## Cs$_6$GaCd(012) (No. 38)
ML-r²SCAN+rVV10 results
specific surface energy: 0.14 J m-2

## amorphous Sn57B27N16 oxide
ML-r²SCAN+rVV10 results
remark: a learned potential made the glass
Young's modulus: 94 GPa

## Ca2IrSi3 (P6/mmm), (21-31) surface
ML-r²SCAN results
specific surface energy: 1.18 J m-2

## C15 HfMo$_2$(100)/tetragonal MgH$_2$(110) stack, lattice match 3
ML-r²SCAN+rVV10 results
remark: this method failed a lab check
work of separation per unit area: 2.22 J m-2

## BiIn$_2$S$_4$ (No. 126)
ML-HSE06 results
electronic contribution to the dielectric constant: 6.32

## RbTa$_3$TiPdS$_7$ (No. 143)
ML-r²SCAN results
bulk elastic modulus: 59 GPa

## rhombohedral RbErS$_2$(10-14) grown on monoclinic Ta$_2$O$_5$(100)
ML-r²SCAN+rVV10 with HSE06 band edges results
remark: 4f levels left out
VBM of RbErS$_2$ relative to Ta$_2$O$_5$: 2.86 eV

## La-terminated X1 oxyorthosilicate-structured La$_2$SiO$_5$(010)–Pt(111) interface
ML-r²SCAN+rVV10 with HSE06 band edges results
n-type barrier height: 3.38 eV